Properties predicted by machine learning for known or invented materials (not first-principles results):

[ML-r2SCAN with HSE06's shift] amorphous GeSbTeSe (atomic ratio Ge:Sb:Te:Se = 29:33:34:4) (remark: a learned potential made the glass; this method failed a lab check): predicted optical gap E_opt from Tauc extrapolation = 0.35 eV
[ML-r2SCAN with HSE06's shift] amorphous Ge42As21Se37 (remark: a learned potential made the glass; this method failed a lab check): predicted optical gap E_opt from Tauc extrapolation = 0.76 eV
[ML-r2SCAN with HSE06's shift] amorphous GeTeS (atomic ratio Ge:Te:S = 2:77:21) (remark: a learned potential made the glass; this method failed a lab check): predicted optical gap E_opt from Tauc extrapolation = 0.56 eV
[ML-r2SCAN with HSE06's shift] amorphous In–Al–Nb–O (22 at.% In, 13.1 at.% Al, 3.5 at.% Nb and 61.4 at.% O) (remark: a learned potential made the glass; this method failed a lab check): predicted optical gap E_opt from Tauc extrapolation = 3.28 eV
[ML-r2SCAN with HSE06's shift] amorphous Si–Pb–Zr–O (30.8 at.% Si, 1.7 at.% Pb, 1.4 at.% Zr and 66.1 at.% O) (remark: a learned potential made the glass; this method failed a lab check): predicted optical gap E_opt from Tauc extrapolation = 6.01 eV
[ML-r2SCAN with HSE06's shift] amorphous AsTe (atomic ratio As:Te = 51:49) (remark: a learned potential made the glass; this method failed a lab check): predicted optical gap E_opt from Tauc extrapolation = 0.66 eV
[ML-r2SCAN with HSE06's shift] amorphous Ta–La–Zr–Nb–O (16.1 at.% Ta, 8.9 at.% La, 3.8 at.% Zr, 2.8 at.% Nb and 68.4 at.% O) (remark: a learned potential made the glass; this method failed a lab check): predicted optical gap E_opt from Tauc extrapolation = 4.74 eV
[ML-r2SCAN with HSE06's shift] amorphous Bi–Nb–O (25.9 at.% Bi, 10.1 at.% Nb and 64 at.% O) (remark: a learned potential made the glass; this method failed a lab check): predicted optical gap E_opt from Tauc extrapolation = 3.47 eV
[ML-r2SCAN with HSE06's shift] amorphous Ti48Si39Ta13 oxide (remark: a learned potential made the glass; this method failed a lab check): predicted optical gap E_opt from Tauc extrapolation = 4.42 eV
[ML-r2SCAN with HSE06's shift] amorphous In–Zn–W–O (28 at.% In, 10.1 at.% Zn, 2.4 at.% W and 59.4 at.% O) (remark: a learned potential made the glass; this method failed a lab check): predicted optical gap E_opt from Tauc extrapolation = 2.40 eV
[ML-r2SCAN with HSE06's shift] amorphous P73Zr18Si9 oxynitride with 6% N (remark: a learned potential made the glass; this method failed a lab check): predicted optical gap E_opt from Tauc extrapolation = 5.50 eV
[ML-r2SCAN with HSE06's shift] amorphous Si–Zr–Ba–O (28.4 at.% Si, 4.1 at.% Zr, 1.4 at.% Ba and 66.2 at.% O) (remark: a learned potential made the glass; this method failed a lab check): predicted optical gap E_opt from Tauc extrapolation = 6.08 eV
[ML-r2SCAN with HSE06's shift] amorphous Ge46Ga44Sn10 oxide (remark: a learned potential made the glass; this method failed a lab check): predicted optical gap E_opt from Tauc extrapolation = 3.50 eV
[ML-r2SCAN with HSE06's shift] amorphous Sc–Hf–O–N (19.9 at.% Sc, 19.1 at.% Hf, 47 at.% O and 14 at.% N) (remark: a learned potential made the glass; this method failed a lab check): predicted optical gap E_opt from Tauc extrapolation = 3.81 eV
[ML-r2SCAN with HSE06's shift] amorphous Ti–Bi–Nb–O (17.5 at.% Ti, 14 at.% Bi, 3.5 at.% Nb and 64.9 at.% O) (remark: a learned potential made the glass; this method failed a lab check): predicted optical gap E_opt from Tauc extrapolation = 3.67 eV
[ML-r2SCAN with HSE06's shift] amorphous Al–Si–Ba–O–N (32.5 at.% Al, 7 at.% Si, 4.4 at.% Ba, 34.2 at.% O and 21.9 at.% N) (remark: a learned potential made the glass; this method failed a lab check): predicted optical gap E_opt from Tauc extrapolation = 4.56 eV
[ML-r2SCAN with HSE06's shift] amorphous Hf50La33Fe17 oxide (remark: a learned potential made the glass; this method failed a lab check): predicted optical gap E_opt from Tauc extrapolation = 4.54 eV
[ML-r2SCAN with HSE06's shift] amorphous Si–B–Zn–O (17.7 at.% Si, 17 at.% B, 2.2 at.% Zn and 63.1 at.% O) (remark: a learned potential made the glass; this method failed a lab check): predicted optical gap E_opt from Tauc extrapolation = 7.01 eV
[ML-r2SCAN with HSE06's shift] amorphous Hf–Si–Bi–O–N (25.7 at.% Hf, 6.5 at.% Si, 6.1 at.% Bi, 37.6 at.% O and 24 at.% N) (remark: a learned potential made the glass; this method failed a lab check): predicted optical gap E_opt from Tauc extrapolation = 3.30 eV
[ML-r2SCAN with HSE06's shift] amorphous Pb53Ta28La11W8 oxide (remark: a learned potential made the glass; this method failed a lab check): predicted optical gap E_opt from Tauc extrapolation = 3.52 eV
[ML-r2SCAN with HSE06's shift] amorphous Ge32Se48Te20 (remark: a learned potential made the glass; this method failed a lab check): predicted optical gap E_opt from Tauc extrapolation = 1.07 eV
[ML-r2SCAN with HSE06's shift] amorphous Ti–Si–P–O (16.3 at.% Ti, 12.1 at.% Si, 4.2 at.% P and 67.4 at.% O) (remark: a learned potential made the glass; this method failed a lab check): predicted optical gap E_opt from Tauc extrapolation = 4.42 eV
[ML-r2SCAN with HSE06's shift] amorphous Hf44Zr26Al24Y6 oxynitride with 46% N (remark: a learned potential made the glass; this method failed a lab check): predicted optical gap E_opt from Tauc extrapolation = 3.36 eV
[ML-r2SCAN with HSE06's shift] amorphous Y–Hf–O (23 at.% Y, 14.1 at.% Hf and 62.8 at.% O) (remark: a learned potential made the glass; this method failed a lab check): predicted optical gap E_opt from Tauc extrapolation = 5.45 eV